These calculated values have been blurred a little, so none is exact.

Within the approximate r2SCAN meta-GGA approximation, the E_seg (from bulk Ge) for interfacial F_i in Si0.5Ge0.5/Ge(001) (impurity sheet density 1.55×10¹⁴ cm⁻²) (remark: the alloy is an ordered stand-in) takes the value about -0.2 eV.
Question: For interfacial As-site Te in the In0.5Al0.5As/In0.5Ga0.5As(001) heterostructure (impurity sheet density 0.72×10¹⁴ cm⁻²), what is the energy to transfer the dopant from the In0.5Ga0.5As interior to the interface in approximate r2SCAN meta-GGA? Answer: about 0.1 eV.
At the approximate HSE06 hybrid DFT level, the E_seg (from bulk Ge) for Sb in place of Ge or Si at the interface of Ge on Si0.25Ge0.75(001) (1.59×10¹⁴ per cm²) (remark: the alloy is an ordered stand-in) is about -0.02 eV.
For the energy to transfer the dopant from the Si0.5Ge0.5 interior to the interface of substitutional As on Ge or Si sites at the Si0.5Ge0.5/Si(110) interface (impurity sheet density 1.19×10¹⁴ cm⁻²) (remark: the alloy is an ordered stand-in), approximate HSE06 hybrid DFT yields 0.09 eV.
The energy to transfer the dopant from the GaN interior to the interface for interfacial N-site P in the Al0.25Ga0.75N/GaN(0001) heterostructure (impurity sheet density 2.85×10¹⁴ cm⁻²), according to approximate HSE06 hybrid DFT, is about 0.02 eV.
For a system consisting of C substituting for Ge or Si at the interface between Si0.5Ge0.5 and the Ge(001) substrate (impurity sheet density 1.55×10¹⁴ cm⁻²) (remark: the alloy is an ordered stand-in), the approximate HSE06 hybrid DFT energy to transfer the dopant from the Si0.5Ge0.5 interior to the interface is 0.0 eV.
The approximate r2SCAN meta-GGA prediction for the E_seg (from bulk Si) of C in place of Ge or Si at the interface of Si0.5Ge0.5 on Si(001) (1.69×10¹⁴ per cm²) (remark: the alloy is an ordered stand-in) is about -0.1 eV.
